# Learned estimates of DFT results for possibly hypothetical materials (not calculations)

compound  symmetry  system  method  surface energy [J/m2]
BaPr2FeS5  I4/mcm  (111) surface  ML-r2SCAN  0.6
Y6Sb3PS2  C2/m  (001) surface  ML-r²SCAN+rVV10  1.2